Machine-learning estimates, not calculations

crystal  symmetry  system  theory  result
SiGe  F-43m  migration of interstitial cobalt, ordered zinc-blende, charge 0  ML-estimated r2SCAN  migration energy 0.43 eV
MgO  Fm-3m  Se migration by the interstitial mechanism, rock-salt, charge +2  ML-estimated r2SCAN  migration enthalpy 1.41 eV
TiO2  P42/mnm  Sn in interstitial configuration in the 0 charge state, rutile  ML-r2SCAN  long-range migration barrier 1.2 eV
GaP  -  +4 state of Ta(i), zinc-blende  ML-r2SCAN  long-range migration barrier 2.1 eV
polar orthorhombic HfO2  -  Te_O with a neighbouring V_O [+2]  ML-estimated HSE06  migration enthalpy 2.48 eV
In2O3  -  He in interstitial configuration [+2], bixbyite  estimated HSE06  hopping barrier for long-range diffusion 1.22 eV
Sc2O3  -  0 state of interstitial Pt, bixbyite  surrogate r2SCAN  diffusion barrier 1.47 eV
4H-SiC  -  N substituting Si and migrating via a Si vacancy [0]  ML-predicted r2SCAN  diffusion barrier 5.97 eV
ZnS  F-43m  W migration by the interstitial mechanism, zinc-blende, charge 0  estimated r2SCAN  diffusion barrier 1.16 eV
ZnO  P63mc  vanadium migration by the interstitial mechanism, wurtzite, charge +5  ML-HSE06  migration barrier 1.52 eV
α-Al2O3  -  mobile interstitial Zn in the 0 charge state  ML-predicted r2SCAN  migration barrier 1.45 eV
wurtzite aluminium nitride  P6_3mc  diffusion of interstitial vanadium, singly positive  estimated r2SCAN meta-GGA  migration barrier 2.25 eV
ZrO2  P21/c  interstitial zinc diffusion, monoclinic, charge +2  surrogate r2SCAN  migration barrier 2.18 eV
BeO  P63mc  interstitial gold diffusion, wurtzite, charge 0  ML-predicted r2SCAN  hopping barrier for long-range diffusion 0.75 eV
LiTaO3  -  Ge on interstitial sites carrying total charge +2, rhombohedral  estimated r2SCAN  diffusion barrier 1.49 eV
C  Fd-3m  +2 state of Ti_i, diamond-cubic  ML-estimated r2SCAN  energy barrier for diffusion (excluding formation) 2.22 eV